Compound	Space group	Case	Functional	Surface energy γ [J/m²]
LaY₂Ag	P4mm	(110)-oriented surface	ML-r²SCAN	0.93
Hf₃Mg₉P₁₆W₄	Pca2₁	(110)-oriented surface	ML-r²SCAN	0.97